{"formula": "non-crystalline Al0.76Si0.24O1.62", "xc": "an ML model of a learned potential", "mass per unit volume [g/cm3]": 2.76}
{"formula": "non-crystalline As44S40Si16", "xc": "an ML model of a learned potential", "mass per unit volume [g/cm3]": 2.87}
{"formula": "non-crystalline Si0.91Ga0.09OxNy (N/(N+O) = 0.3)", "xc": "an ML model of a learned potential", "mass per unit volume [g/cm3]": 2.65}
{"formula": "amorphous Sc47Mg29Se24 oxide", "xc": "an ML model of a learned potential", "mass per unit volume [g/cm3]": 3.77}
{"formula": "non-crystalline Ge18Sb34Si48", "xc": "an ML model of a learned potential", "mass per unit volume [g/cm3]": 4.63}
{"formula": "non-crystalline SiO2-SrO-Al2O3-TiO2 (17.3 mol% SrO, 8.1 mol% Al2O3 and 5.4 mol% TiO2, balance SiO2)", "xc": "an ML model of a learned potential", "mass per unit volume [g/cm3]": 2.69}
{"formula": "amorphous Ge23S62Ga15", "xc": "an ML model of a learned potential", "mass per unit volume [g/cm3]": 2.91}
{"formula": "amorphous Sb56Ta24La20 oxynitride with 36% N", "xc": "an ML model of a learned potential", "mass per unit volume [g/cm3]": 6.09}
{"formula": "amorphous Ta45Si35La20 oxynitride with 10% N", "xc": "an ML model of a learned potential", "mass per unit volume [g/cm3]": 5.69}
{"formula": "amorphous As45Sb8S47", "xc": "an ML model of a learned potential", "mass per unit volume [g/cm3]": 3.48}
{"formula": "non-crystalline Ge16Se8Si15Te61", "xc": "an ML model of a learned potential", "mass per unit volume [g/cm3]": 4.69}
{"formula": "non-crystalline As53Ga11Se36", "xc": "an ML model of a learned potential", "mass per unit volume [g/cm3]": 4.54}
{"formula": "non-crystalline Ta2O5-Al2O3-La2O3-SiO2 (26.4 mol% Al2O3, 13.2 mol% La2O3 and 11.3 mol% SiO2, balance Ta2O5)", "xc": "an ML model of a learned potential", "mass per unit volume [g/cm3]": 5.98}
{"formula": "amorphous Sb15Te73Ga12", "xc": "an ML model of a learned potential", "mass per unit volume [g/cm3]": 5.77}
{"formula": "non-crystalline Si0.85Sr0.15OxNy (N/(N+O) = 0.37)", "xc": "an ML model of a learned potential", "mass per unit volume [g/cm3]": 2.93}
{"formula": "amorphous Sb11Ge17Se72", "xc": "an ML model of a learned potential", "mass per unit volume [g/cm3]": 4.33}
{"formula": "non-crystalline Ge18S46Se36", "xc": "an ML model of a learned potential", "mass per unit volume [g/cm3]": 3.02}
{"formula": "non-crystalline Sb19Se70Te11", "xc": "an ML model of a learned potential", "mass per unit volume [g/cm3]": 4.94}
{"formula": "amorphous Si75La15Sc10 oxide", "xc": "an ML model of a learned potential", "mass per unit volume [g/cm3]": 2.96}
{"formula": "non-crystalline As59Si6Te35", "xc": "an ML model of a learned potential", "mass per unit volume [g/cm3]": 4.96}
{"formula": "non-crystalline SiO2-MgO (46 mol% MgO, balance SiO2)", "xc": "an ML model of a learned potential", "mass per unit volume [g/cm3]": 2.56}
{"formula": "non-crystalline Ge28Sb28Se25Si19", "xc": "an ML model of a learned potential", "mass per unit volume [g/cm3]": 4.74}
{"formula": "non-crystalline Al2O3-Y2O3-SiO2 (30.5 mol% SiO2 and 26.3 mol% Y2O3, balance Al2O3)", "xc": "an ML model of a learned potential", "mass per unit volume [g/cm3]": 3.59}
{"formula": "non-crystalline Al0.76Sr0.24O1.38", "xc": "an ML model of a learned potential", "mass per unit volume [g/cm3]": 3.31}
{"formula": "amorphous Ti50As25Mg25 oxide", "xc": "an ML model of a learned potential", "mass per unit volume [g/cm3]": 3.97}
{"formula": "non-crystalline Si0.8Nb0.13Sc0.07OxNy (N/(N+O) = 0.21)", "xc": "an ML model of a learned potential", "mass per unit volume [g/cm3]": 2.81}
{"formula": "non-crystalline Ga10Ge20Se48Te22", "xc": "an ML model of a learned potential", "mass per unit volume [g/cm3]": 4.66}
{"formula": "non-crystalline Sr0.77Mg0.17Si0.06O1.06", "xc": "an ML model of a learned potential", "mass per unit volume [g/cm3]": 4.10}
{"formula": "non-crystalline Si0.84Mg0.16O1.84", "xc": "an ML model of a learned potential", "mass per unit volume [g/cm3]": 2.27}
{"formula": "amorphous Si41Al35La18Sr6 oxide", "xc": "an ML model of a learned potential", "mass per unit volume [g/cm3]": 3.42}
{"formula": "non-crystalline La0.44Si0.36Ta0.2OxNy (N/(N+O) = 0.32)", "xc": "an ML model of a learned potential", "mass per unit volume [g/cm3]": 5.74}
{"formula": "amorphous Ta62Mg30Sb8 oxide", "xc": "an ML model of a learned potential", "mass per unit volume [g/cm3]": 6.05}